Surrogate-model predictions for possibly hypothetical materials (not calculations)

ML-r2SCAN meta-GGA gives Sc15GaTa16O64 (C2) (remark: without LO-TO splitting) a maximum zone-center phonon frequency (no LO-TO splitting) of 853 cm-1.

ML-r2SCAN+U predicts that K3 Mn1 O4 (Pmn21, #31) (remark: without LO-TO splitting) has a maximum zone-center phonon frequency (no LO-TO splitting) of 815 cm-1.

ML-HSE06 hybrid DFT predicts that Al1 Ca1 Dy1 Ge1 O6 (Pc, #7) (remark: without LO-TO splitting) has a maximum zone-center phonon frequency (no LO-TO splitting) of 776 cm-1.

ML-r2SCAN+U predicts that Al4 Ca1 O12 Ti3 (P-1, #2) (remark: without LO-TO splitting) has a maximum zone-center phonon frequency (no LO-TO splitting) of 791 cm-1.

ML-r2SCAN meta-GGA gives Dy3 Ge5 In1 O15 Sm1 (R-3m, #166) (remark: without LO-TO splitting) a maximum zone-center phonon frequency (no LO-TO splitting) of 811 cm-1.

ML-PBEsol+U gives Br1 H3 Mg2 (P-3m1, #164) (remark: without LO-TO splitting) a maximum zone-center phonon frequency (no LO-TO splitting) of 1305 cm-1.

ML-r2SCAN meta-GGA gives YAgOTe (P4/nmm) (remark: without LO-TO splitting) a maximum zone-center phonon frequency (no LO-TO splitting) of 468 cm-1.

ML-r2SCAN meta-GGA predicts that Ba2 La1 O6 Ti1 (R-3, #148) (remark: without LO-TO splitting) has a maximum zone-center phonon frequency (no LO-TO splitting) of 687 cm-1.

ML-r2SCANh predicts that ordered MgSn0.5Si0.5N2 (Pmn21, #31) (remark: without LO-TO splitting) has a maximum zone-center phonon frequency (no LO-TO splitting) of 853 cm-1.

ML-r2SCAN meta-GGA gives O6 Rb1 Sr1 Ta1 Ti1 (Cmc21, #36) (remark: without LO-TO splitting) a maximum zone-center phonon frequency (no LO-TO splitting) of 890 cm-1.

ML-r2SCAN meta-GGA predicts that Ag1 As3 Cu4 O12 (C2/c, #15) (remark: without LO-TO splitting) has a maximum zone-center phonon frequency (no LO-TO splitting) of 861 cm-1.

ML-r2SCAN+U predicts that C7H9CoNO7 (P-1, #2) (remark: without LO-TO splitting) has a maximum zone-center phonon frequency (no LO-TO splitting) of 3521 cm-1.

ML-HSE06 hybrid DFT predicts that Ge3 O12 Sn4 Ti1 (Pm, #6) (remark: without LO-TO splitting) has a maximum zone-center phonon frequency (no LO-TO splitting) of 859 cm-1.

ML-r2SCAN meta-GGA predicts that Ce1 Mo2 O8 (P-3m1, #164) (remark: without LO-TO splitting) has a maximum zone-center phonon frequency (no LO-TO splitting) of 981 cm-1.

ML-r2SCAN meta-GGA gives B1 O3 P1 Sr3 (P63/mmc, #194) (remark: without LO-TO splitting) a maximum zone-center phonon frequency (no LO-TO splitting) of 1227 cm-1.

ML-r2SCAN+U predicts that Al2 Mn1 O6 Ti1 (Cc, #9) (remark: without LO-TO splitting) has a maximum zone-center phonon frequency (no LO-TO splitting) of 785 cm-1.